ML estimates for possibly hypothetical materials (not simulated directly)

| Crystal | Space group | Method | Result |
|---|---|---|---|
| orthorhombic YWO₃ | No. 62 | ML-r2SCAN+U | Debye temperature 400 K |
| Sr5Ca5Tl2IF25 | Pc | ML-r2SCAN | elastic constant (C11) 114 GPa |